The numbers that follow are not calculations or measurements: all are machine-learned estimates of what the specified method would give. Some random noise has been added.

With exchange and correlation described by estimated HSE06, the pair binding energy (energy of the isolated neutral defects minus that of the neutral pair) for Sc at a site normally held by Si in the first coordination shell of In substituting for Ge in SiGe, ordered as zinc blende (the real alloy is random) is 0.41 eV.
According to estimated HSE06, the pair binding strength (energy by which the neutral pair lies below its separate neutral constituents) for the nearest-neighbour configuration of Sc occupying one N site and the Ag_N substitutional defect in orthorhombic Si2N2O equals about 1.32 eV.
Q: What is the estimated HSE06 neutral-pair binding energy (positive when the pair is more stable than its separate neutral parts) for Au at a site normally held by Ge directly beside one Hf atom in place of a host Ge atom in SiGe, ordered as zinc blende (the real alloy is random)? A: about 0.55 eV.
Density functional theory with estimated HSE06 puts the binding energy (neutral pair relative to its separate neutral parts, positive if bound) for Cl substituting for As paired with H at an interstitial site at nearest-neighbour distance in zinc-blende GaAs at 1.0 eV.
For a defect pair in polar orthorhombic HfO2 with the Be-on-Hf substitution next to substitutional Cd on the Hf site, the neutral complex binding energy expected from estimated HSE06 is about 0.0 eV.
For an interstitial Cr atom adjacent to Ni on a host lattice site in Si (Fd-3m), the neutral binding energy (referenced to the two isolated neutral defects, positive if pairing is favoured) at the estimated HSE06 level of theory is 2.3 eV.
System: one Hf atom adsorbed on the sheet in the first coordination shell of an adsorbed vanadium atom in monolayer MoS2; functional: estimated HSE06; defect binding energy (pair and separate parts all uncharged, positive means bound): 0.76 eV.
Question: For the Sb-on-S substitution with the Li interstitial as its nearest neighbour in ZnS, what is the defect binding energy (pair and separate parts all uncharged, positive means bound) in estimated HSE06? Answer: 2.6 eV.
If you need the pairwise binding energy for a pair of adjacent defects in monolayer MoS2 comprising one Se atom in place of a host S atom and Ge on the Mo sublattice (remark: all defects neutral), estimated HSE06 gives 0.1 eV.
Within estimated r2SCAN+rVV10, the relaxed adhesion energy (work per area to split the interface, minimized over which surface keeps the impurity) for the Pt(111)-on-SiO2(101) (α-cristobalite structure) interface carrying an amount of O equivalent to 1/3 ML (remark: this method failed a lab check: a work of adhesion's change between two substrates) comes to about 0.4 J/m².
The estimated r2SCAN data give the interfacial work of separation (both surfaces relaxed, impurity retained by the one that binds it more strongly) for a film of Sb(0001) on C-ended ζ-Fe2N-type W2C(110) with 9.2e14 C atoms per square centimetre at the interface (remark: not checked against measurements) as 0.1 J/m2.
For a complex of one Mo atom in an interstitial position and Bi substituting for O at nearest-neighbour separation in fluorite CeO2 (remark: all defects neutral), the binding energy expected from estimated HSE06 is 1.7 eV.
Modelling a complex of Bi at a site normally held by Sr and interstitial H at nearest-neighbour separation in SrTiO3 with estimated HSE06, one finds that the neutral-state binding energy is 0.98 eV.
In the estimated r2SCAN+rVV10 description of Zn(0001) deposited over an amount of C equivalent to 0.20 ML on β-NaFeO2-type LiGaO2(100) (remark: this method failed a lab check: a work of adhesion's change between two substrates), the interfacial work of separation is about 1.50 J/m².
